compound & symmetry & theory & result \\
\hline
GdYPtCu & Amm2 & ML-r2SCAN & Poisson ratio 0.356 \\
La2In2As3PO16 & P-1 & ML-r2SCAN & strongest infrared line's intensity 2029 km/mol \\